| Crystal | Space group | Case | Theory | Remark | Result |
|---|---|---|---|---|---|
| tetragonal Tl$_{2}$CdSiS$_{4}$ | I-4 | (101)-oriented surface | ML-r2SCAN+rVV10 | - | surface energy 0.33 J/m^2 |
| ErAs on CdSe(0001) | - | - | ML-DFT (r2SCAN) | - | areal energy density of the interface -0.58 J/m^2 |
| tetragonal CaAu$_{2}$O$_{4}$ | I4$_{1}$/a | fluorine dopant on an oxygen site (F$_{O}$) | ML-hybrid DFT (HSE06) | further charges may be stable | charge-state transition level (+/0) referenced to the VBM 2.05 eV |
| InAlAs$_{2}$(001) contacted by LaOs$_{2}$ | - | - | ML-r2SCAN with HSE06 band edges | this method failed a lab check | Φ$_{Bn}$ 0.17 eV |
| InAlSb (18.75% In)/In$_{0.9375}$Al$_{0.0625}$As$_{0.8125}$Sb$_{0.1875}$ heterojunction, coherently strained to (110)-oriented InP$_{0.5}$Sb$_{0.5}$ | - | - | ML-HSE06 + SOC | this method failed a lab check | E$_{c}$(In$_{0.9375}$Al$_{0.0625}$As$_{0.8125}$Sb$_{0.1875}$) - E$_{c}$(In$_{0.1875}$Al$_{0.8125}$Sb) -1.42 eV |
| monoclinic LiIn$_{2}$AsO$_{2}$ | Cc | (010)-oriented surface | ML-RPBE | - | ΔE_N (RPBE) 1.68 eV |
| trigonal Y$_{2}$O$_{2}$(CN$_{2}$) | P-3m1 | - | ML-DFT (r2SCAN) | without LO-TO splitting | highest optical phonon frequency at Γ 2150 cm^-1 |
| Im-3m Ta(100) on R-3m Sr2NBr(10-14) | - | - | ML-r2SCAN+rVV10 with HSE06 band edges | this method failed a lab check | Φ$_{Bn}$ 0.34 eV |
| amorphous Fe$_{72}$Zr$_{17}$Al$_{6}$Ni$_{5}$ | - | - | ML-DFT (r2SCAN) | a learned potential made the glass | formation energy E$_{f}$ 0.02 eV atom⁻¹ |
| amorphous Al$_{0.69}$B$_{0.17}$La$_{0.14}$O$_{0.782}$N$_{0.479}$ | - | - | ML-r2SCAN with HSE06's shift | a learned potential made the glass; this method failed a lab check | estimated optical band gap (Tauc) 4.71 eV |
| Nb2Sn3TeAs3 | P2 | - | ML-DFT (r2SCAN) | - | estimated electronic band gap 0.00 eV |
| crystalline HfAlN2 on amorphous Al2O3 | - | - | ML-DFT (r2SCAN) | a learned potential made the glass; this method failed a lab check | effective work function 3.43 eV |
| trigonal AlSiO$_{3}$ | P-31m | missing oxygen atom (V$_{O}$), under the most favorable growth conditions for the defect | ML-r2SCAN with HSE06 band edges | further charges may be stable | formation energy for E$_{F}$ in the middle of the band gap 2.27 eV |
| Ag8Ge3RuO12 | P2/c | - | ML-DFT (r2SCAN) | - | incompressibility 102 GPa |
| monoclinic Ba$_{7}$SrLa$_{16}$Cu$_{4}$Pt$_{4}$O$_{40}$ | C2/m | - | ML-HSE06, on the structure from r2SCAN+U | - | electronic part of the relative permittivity (ε$_{el}$) 4.58 |
| trigonal SrAl$_{2}$SnTe$_{4}$ | P31m | - | ML-r2SCAN and r2SCAN+rVV10 | - | low-frequency dielectric constant 14.1 |